| formula | space group | method | compression modulus [GPa] |
|---|---|---|---|
| Ni$_3$CaGe$_2$ | P6/mmm, hexagonal | ML-r2SCAN meta-GGA | 124 |